ML-r2SCAN+rVV10 predicts that AuRhBa₂N [#123] has a transverse wave speed c_T of 2.0 km/s.
ML-DFT (r2SCAN) gives Sm2Hf2O5Se2 [I4/mmm] a m*_DOS,h of 2.0 m_e.